Surrogate-model predictions

The Ta-on-Ga substitution directly beside substitutional Be on the Ga site in β-Ga2O3 was studied in ML-predicted HSE06, where its binding energy (positive if they attract) (Be_Ga(0) + Ta_Ga(+2) → Be_Ga–Ta_Ga(+2)) equals 0.23 eV. Within surrogate HSE06, interstitial Fe paired with a Na atom at an interstitial site in alpha-Al2O3 (R-3c) is found to have a binding energy (attraction positive) for Fe_i(+1) + Na_i(+1) → Fe_i–Na_i(+2) of -0.24 eV. B on Si's site next to interstitial Li in diamond cubic Si (Fd-3m) was studied in estimated HSE06, where its E_B (neutral) equals 1.48 eV. Nb on Hf's site next to interstitial Be in monoclinic HfO2 was studied in ML-predicted HSE06, where its energy gain upon Nb_Hf(+1) + Be_i(+2) → Nb_Hf–Be_i(+3) equals -0.3 eV.